Q: What does ML-HSE06 + spin-orbit coupling give for the In₀.₇₅Al₀.₁₈₇₅Ga₀.₀₆₂₅As/Ga₀.₅₆₂₅Al₀.₄₃₇₅As heterojunction on In₀.₂₅Al₀.₇₅Sb(001) (remark: this method failed a lab check)?
A: The conduction band lineup (Al₀.₄₃₇₅Ga₀.₅₆₂₅As measured from In₀.₇₅Al₀.₁₈₇₅Ga₀.₀₆₂₅As) is 0.30 eV.

Task: estimate the ML-HSE06 + spin-orbit coupling result for the MgSe₀.₅₆₂₅S₀.₄₃₇₅/In₀.₁₈₇₅Al₀.₈₁₂₅As₀.₇₅Sb₀.₂₅ heterojunction on In₀.₁₂₅Ga₀.₈₇₅As(001) (remark: this method failed a lab check).
Answer: conduction band lineup (In₀.₁₈₇₅Al₀.₈₁₂₅As₀.₇₅Sb₀.₂₅ measured from MgS₀.₄₃₇₅Se₀.₅₆₂₅) -0.07 eV